# Neural-network predictions for known or invented materials (not calculations)

NaMn$_{2}$AgSe$_{4}$O$_{16}$ (space group #10) was studied in ML-HSE06, where its predicted band gap equals 2.2 eV.

Mn$_{12}$V$_{8}$Bi$_{4}$O$_{11}$F$_{19}$ (space group #15) was studied in ML-HSE06, where its predicted band gap equals 1.7 eV.

Within ML-HSE06, BaZrO(TeO3)2 (space group Ama2) is found to have a predicted band gap of 3.7 eV.

Ca$_{3}$LaGdAl$_{6}$O$_{15}$ (space group #5) was studied in ML-HSE06, where its predicted band gap equals 5.9 eV.

Bi2NiO4 (space group P21/c) was studied in ML-HSE06, where its predicted band gap equals 3.1 eV.

Within ML-DD-RSH-CAM with spin-orbit coupling, dibismuth tetroxide (space group #26) is found to have a predicted band gap of 2.5 eV.

Within ML-HSE06, NaSn (space group I41/acd) is found to have a predicted band gap of 0.6 eV.

Within ML-HSE06, NbV$_{2}$SbTe$_{2}$F$_{6}$ (space group #13) is found to have a predicted band gap of 0.7 eV.

Within ML-HSE06, LiTlSrF6 (space group P42nm) is found to have a predicted band gap of 5.6 eV.

Within ML-HSE06, Rb2TiO3 (space group Cmcm) is found to have a predicted band gap of 5.2 eV.

PbCoRuO$_{6}$ (space group #149) was studied in ML-HSE06, where its predicted band gap equals 1.0 eV.

RbAcSnS$_{4}$ (space group #1) was studied in ML-HSE06, where its predicted band gap equals 3.5 eV.

TlBi$_{8}$In$_{2}$RhNb$_{4}$O$_{28}$ (space group #1) was studied in ML-HSE06, where its predicted band gap equals 2.5 eV.

Ge$_{2}$OF$_{2}$ (space group #12) was studied in ML-HSE06, where its predicted band gap equals 4.0 eV.

Within ML-HSE06, Sr$_{2}$PdAlO$_{6}$ (space group #87) is found to have a predicted band gap of 0.0 eV.

Tl2TeBr2Cl4 (space group I4/m) was studied in ML-HSE06, where its predicted band gap equals 2.9 eV.

ordered Zn$_{0.2}$Cd$_{0.8}$Te$_{0.2}$S$_{0.8}$ (space group #82) was studied in ML-HSE06, where its predicted band gap equals 1.9 eV.

Within ML-HSE06, Gd$_{4}$Cr$_{4}$SiO$_{20}$ (space group #12) is found to have a predicted band gap of 3.2 eV.

Within ML-HSE06, NpRhIrO$_{6}$ (space group #102) is found to have a predicted band gap of 1.1 eV.

Within ML-PBE0, CsY$_{2}$TaO$_{6}$ (space group #148) is found to have a predicted band gap of 6.4 eV.

RbSc(SeO3)Br2 (space group P21/c) was studied in ML-HSE06, where its predicted band gap equals 5.2 eV.

Within ML-HSE06, Ag$_{2}$Nb$_{3}$TeSe$_{6}$ (space group #160) is found to have a predicted band gap of 0.0 eV.

Within ML-HSE06, Mg3WHf2N6 (space group Cm) is found to have a predicted band gap of 0.9 eV.

Within ML-HSE06, Ca$_{15}$SeS$_{14}$ (space group #194) is found to have a predicted band gap of 3.2 eV.

SrAl2S4 (space group R-3m) was studied in ML-HSE06, where its predicted band gap equals 2.5 eV.

K3BiF6 (space group Pnma) was studied in ML-HSE06, where its predicted band gap equals 6.4 eV.

TaNb2O7F (space group Cmmm) was studied in ML-HSE06, where its predicted band gap equals 3.1 eV.

Mo2SiO5 (space group Fd-3m) was studied in ML-HSE06, where its predicted band gap equals 2.5 eV.

Within ML-GW (G₀W₀@r2SCAN), Ba$_{2}$TiO$_{3}$(O$_{2}$) (space group #19) is found to have a predicted band gap of 6.0 eV.

Within ML-HSE06, SrAl$_{2}$Si$_{2}$ (space group #139) is found to have a predicted band gap of 0.0 eV.

Within ML-HSE06, B2SnO2 (space group I4/mmm) is found to have a predicted band gap of 0.0 eV.

Al$_{4}$GeSb$_{2}$Te (space group #121) was studied in ML-HSE06+D3, where its predicted band gap equals 1.5 eV.